# Output of a DFT surrogate for possibly hypothetical materials (not first-principles results)

formula	symmetry	theory	estimated band gap [eV]
Ag3InGa20Se32	I-42m, tetragonal	ML-hybrid DFT (HSE06)	1.15